Estimates, from a fitted model

Columns: ML-estimated lattice constant a [Å]; ML-estimated hardness [GPa]; ML-estimated isotropic shear modulus [GPa]; ML-estimated Debye temperature [K]
K3Sn2Br9 (P63/m) 8.9 0.63 5.8 130
Yb1.7Ni21Ga0.36B5.64 (No. 225) 10.6 9 85 410
Ga5F9 (No. 76) 7.3 2.8 14.5 260
Sc3Y (No. 225) 4.54 0.79 28.6 300
Ba0.3Pb0.7HfO3 (No. 221) 4.25 7.1 81 380
Tb2Fe21B6 (Fm-3m) 10.3 10 88 470
Nb4CrSb (No. 136) 7.8 7.3 77 360
MgOPTm (No. 166) 3.81 7.8 67 430
Mn3Sm3Ge2Si (No. 189) 6.04 5.6 52 320
Dy6Sb2Os (No. 189) 8.1 3.5 35.6 210
Co0.1Zn0.9F2 (No. 136) 4.94 3.0 38.4 420
HoRb3Si2O7 (No. 193) 8.6 5.1 36.2 360
MoSi1.7Ge0.3 (No. 139) 3.27 11 176 700
RhSeF (No. 129) 3.90 4.5 28.8 250
MnLi2Br2Cl (No. 225) 7.1 0.8 13.2 220
ZnSi2Se2O6F6 (No. 148) 7.2 4.3 24.9 340
La2N2.131O0.8 (I-43d) 6.9 7.5 52 340
Al3Ir (P63/mmc) 4.77 7.7 69 380
Ag2.42Na0.58YCl6 (No. 148) 10.4 0.70 7.8 160
LaGe2Br2 (No. 164) 4.56 1.6 16.1 200
MnMoAs (P4/nmm) 4.49 5.4 64 340
LuDy3GeS7 (No. 173) 9.6 3.9 36.5 280
Sc2Ba4Te2S5 (No. 127) 6.6 2.7 27.0 240
Sn2TeS (No. 160) 4.31 0.8 14.8 170
Ir23B6 (No. 225) 8.4 9 143 320
ZnFe4O8Pb (No. 227) 8.6 7.1 54 440
EuSi2Pd1.93Au0.07 (No. 139) 4.27 5.1 47.3 270
CdAl2Ge2 (No. 164) 4.34 3.3 28.5 270
CuInLi2 (No. 216) 6.4 1.6 24.8 280
Os2NaK3I9 (No. 194) 11.2 0.77 5.7 110
ZnAgYP2 (No. 164) 4.05 4.1 43.8 320
Ti1.007S1.9Te0.1 (No. 164) 3.56 1.7 26.8 320